Estimates from a network trained on simulations for real and hypothetical materials.

[ML-r2SCAN] Cu2TaAl [Fm-3m], paired Al-on-Ta and Ta-on-Al antisites, charge: 0: E_f (close antisite pair) = 1.1 eV
[ML-r²SCAN+rVV10] Rb4La3YS8 [R-3m]: hole effective mass = 1.4 m0